Machine-learning estimates, not calculations

## Sc(0001) deposited on anti-anatase-structured Mo₂N(101)
estimated r2SCAN+rVV10 results
remark: this method has passed no lab check, and failed one on pairs that react
work of interfacial separation per unit area: 4.45 J/m²